- Dy6CdCu2O12 (I4/mmm): ML-PBEsol+U frequency of the highest polar LO mode 644 cm-1
- Hf3ZrPd3S6O23 (Pmna): ML-r²SCAN+rVV10 and HSE06 frequency of the highest polar LO mode 1220 cm-1
- MgSnGaS3 (Cm): ML-r2SCAN frequency of the highest polar LO mode 402 cm-1
- C16H12CoN8 (P-1): ML-r²SCAN+rVV10 and HSE06 frequency of the highest polar LO mode 3337 cm-1
- Ba7W10S19O7 (R3): ML-r2SCAN frequency of the highest polar LO mode 673 cm-1
- palladium(IV) fluoride (P21/c): ML-r²SCAN+U+rVV10 and HSE06 frequency of the highest polar LO mode 707 cm-1
- Mg4FeMoO8 (P21/m): ML-r²SCAN+U and HSE06 frequency of the highest polar LO mode 803 cm-1
- Mg2Sb3AsSe8 (R-3m): ML-r²SCAN+rVV10 and r²SCAN frequency of the highest polar LO mode 286 cm-1
- C18H20CuN6O10 (P-1): ML-r²SCAN+rVV10 and HSE06 frequency of the highest polar LO mode 3592 cm-1
- dirubidium selenide (Pnma): ML-r²SCAN+rVV10 and r²SCAN frequency of the highest polar LO mode 145 cm-1
- InSbSe3 (Cmc21): ML-r²SCAN and r²SCAN+rVV10 frequency of the highest polar LO mode 223 cm-1
- Na2CuF4 (P21/c): ML-r²SCAN and HSE06 frequency of the highest polar LO mode 548 cm-1
- AgMgP2Se6 (P-31c): ML-r²SCAN and r²SCAN+rVV10 frequency of the highest polar LO mode 454 cm-1
- magnesium fluorosulfate (P-3): ML-r²SCAN and r²SCAN+rVV10 frequency of the highest polar LO mode 1357 cm-1
- Rb3Ce3Ga2SnTe9 (P1): ML-r²SCAN and r²SCAN+rVV10 frequency of the highest polar LO mode 205 cm-1
- GdMnSbO6 (P312): ML-r²SCAN+U and HSE06 frequency of the highest polar LO mode 740 cm-1
- calcium carbodiimide (P21/c): ML-r2SCAN frequency of the highest polar LO mode 2252 cm-1
- LiSn2Br5 (C2/c): ML-r²SCAN and r²SCAN+rVV10 frequency of the highest polar LO mode 310 cm-1
- RbLiSeO3·2H2O (P1): ML-r2SCAN frequency of the highest polar LO mode 3458 cm-1
- silver metaborate (Pna21): ML-r2SCAN frequency of the highest polar LO mode 1178 cm-1
- Sr4HfTiO8 (C2/m): ML-r2SCAN frequency of the highest polar LO mode 746 cm-1
- calcium pentahydridoaluminate (Pna21): ML-r2SCAN frequency of the highest polar LO mode 1751 cm-1
- BaCuAg2GeSe2S (P-1): ML-r²SCAN and r²SCAN+rVV10 frequency of the highest polar LO mode 346 cm-1
- FIO3 (P212121): ML-r²SCAN and r²SCAN+rVV10 frequency of the highest polar LO mode 934 cm-1
- BaRu2Xe5H22 (Fmmm): ML-r²SCAN and HSE06 frequency of the highest polar LO mode 2334 cm-1
- Si3O3P2 (Cm): ML-r2SCAN frequency of the highest polar LO mode 1024 cm-1
- Hg2PF2 (C2/m): ML-r²SCAN+rVV10 and r²SCAN frequency of the highest polar LO mode 531 cm-1
- Ag2CdGeS4 (Pc): ML-r²SCAN and r²SCAN+rVV10 frequency of the highest polar LO mode 399 cm-1
- Ba2Sr6CaPb3Se12 (Fdd2): ML-r²SCAN+rVV10 and r²SCAN frequency of the highest polar LO mode 202 cm-1
- SrW2TeO9 (P21): ML-r2SCAN frequency of the highest polar LO mode 964 cm-1
- C11H8IN3O (P-1): ML-r2SCAN frequency of the highest polar LO mode 3339 cm-1